Estimated by a model fitted to DFT

The Be interstitial complexed with a S-on-C substitution in 4H-carborundum was studied in surrogate hybrid DFT (HSE06), where its E<sub>b</sub> for S<sub>C</sub><sup>2+</sup> + Be<sub>i</sub><sup>0</sup> → (S<sub>C</sub>–Be<sub>i</sub>)<sup>2+</sup> (energy released on pairing) equals 0.36 eV.